# A fitted model's guesses for known or invented materials

the junction between ZnO and In0.0625Al0.1875Ga0.75N, (10−10) orientation, at the in-plane lattice constant of GaN was studied in ML-HSE06 with spin–orbit coupling (remark: this method failed a lab check), where its hole barrier from the first layer into the second equals 0.12 eV. The (010) surface plane of Mg2 O3 Sr1 in Cmc21, orthorhombic was studied in ML-r²SCAN, where its surface energy equals 1.14 J/m². Zr3Pt4Sn4 in Amm2 was studied in ML-r²SCAN, where its predicted band gap equals 0.00 eV. Co1 O8 Ta2 Ti1 in P3m1, trigonal was studied in ML-r2SCAN+U, where its bulk modulus equals 195 GPa. the junction between In0.5625Al0.4375As and In0.125Al0.625Ga0.25As0.5Sb0.5, (110) orientation, at the in-plane lattice constant of InP was studied in ML-HSE06 with spin–orbit coupling (remark: this method failed a lab check), where its electron barrier from the first layer into the second equals 0.51 eV. Within ML-HSE, Ba8 Cl1 Sb5 in I-4, tetragonal is found to have an electronic permittivity of 8.2. Li1 Pt1 S2 Tl1 in P213, cubic was studied in ML-r²SCAN, where its electronic permittivity by r2SCAN equals 9.9. As3 N1 O14 Pt2 in P21, monoclinic was studied in ML-r2SCAN+rVV10, where its hole mass equals 8.3 m_e. Si1 Sn2 Zn1 in Fm-3m, cubic was studied in ML-r²SCAN (remark: without LO-TO splitting), where its top optical phonon equals 230 cm⁻¹. Within ML-r2SCAN+rVV10, Zn2(TcO3)Cl2 in P21/c is found to have a mean electron mass of 10.9 electron masses. Within ML-r2SCAN+rVV10, Bi4 Ge3 O24 Sb4 Sn3 in I-43d, cubic is found to have a shear modulus of 47.3 GPa. Within ML-r2SCAN with HSE06 band edges, Sc5Sn3/SiGe (110) (remark: this method failed a lab check) is found to have an electron barrier of 0.50 eV.